Calculated results with some random noise added

monoclinic HfO2, Ba_Hf-Lu_Hf complex by approximate HSE06 (remark: the host may rearrange around Ba_Hf–Lu_Hf(-1)) → transition level above valence band (-1/-3) 2.11 eV